Estimates, from a fitted model

Columns: ML-estimated energy gap [eV]; ML-estimated Debye temperature [kelvin]
Fe0.08La0.92OBr is 3.37, 254
Bi3BSeO9 is 3.06, 270
Y2NiS4 is 1.30, 314
AgCrSn2Se6 is 0.63, 182
Cu0.5Si0.9Ge0.1Pb1.75S4 is 1.72, 208
CsTb2LiSe4 is 2.60, 217
LiCeS2 is 2.15, 321
Y6Ho4Mg3S18 is 2.56, 306
KTb9(Mg2Se9)2 is 2.18, 214
Cs3Ga3Ge7Se20 is 2.27, 180
Rb2W2O7 is 3.59, 275
GaAgSnS4 is 2.35, 230
Sr5(GaSe4)2 is 2.45, 222
CsI0.2Br0.8 is 6.54, 140
SiSe0.1S1.9 is 3.33, 237
LiY(TeO4)2 is 3.78, 419
YMg4FeRh6O16 is 1.64, 467
Li2PtI6O18 is 2.46, 249
Al4Pd3O12 is 2.10, 670
Na4Be9B8S23 is 3.83, 376
Zr3SnO7 is 3.67, 470
Cs2BiNaBr6 is 2.63, 136
CdSb0.1P3.9 is 1.03, 295
Zn0.4Be0.6Te is 2.76, 279